Machine-learning estimates, not calculations

compound & space group & system & method & result \\
\hline
cubic BAs & F-43m & N on As's site next to interstitial O & ML-HSE06 & binding energy E$_b$ for N$_\text{As}^{-1}$ + O$_\text{i}^{0}$ ⇌ (N$_\text{As}$-O$_\text{i}$)$^{-1}$ (energy cost of separating the pair) 1.01 eV \\
Si (silicon) & - & V$_\text{Si}$-mediated Ag$_\text{Si}$ diffusion, +1 charge state & ML-r2SCAN & migration barrier 1.31 eV \\
CdTe (cadmium telluride) & - & Mo–H defect pair (Mo$_\text{Cd}$–H$_\text{i}$) & surrogate HSE06 & binding energy E$_b$ for Mo$_\text{Cd}^{0}$ + H$_\text{i}^{-1}$ ⇌ (Mo$_\text{Cd}$-H$_\text{i}$)$^{-1}$ (energy cost of separating the pair) 0.39 eV \\
GaN (gallium nitride) & - & P–Sc defect pair (P$_\text{Ga}$–Sc$_\text{Ga}$) & surrogate HSE06 & binding energy E$_b$ for Fermi level in the middle of the gap (energy cost of separating the pair) 0.19 eV \\
β-Si3N4 & P63/m & Se on N's site next to Y on Si's site & ML-estimated HSE06 & binding energy E$_b$ for neutral defects (energy cost of separating the pair) 4.87 eV \\
polar orthorhombic hafnia & Pca2$_1$, #29 & As interstitial migration, +1 charge state & estimated r2SCAN & migration barrier 1.32 eV \\
θ-Al2O3 & C2/m & C on Al's site next to Ta on Al's site & surrogate HSE06 & binding energy E$_b$ for Fermi level at the valence band maximum (energy cost of separating the pair) -0.33 eV \\
monoclinic zirconium dioxide & P2$_1$/c, #14 & As interstitial migration, +3 charge state & ML-HSE06 & migration barrier 3.02 eV \\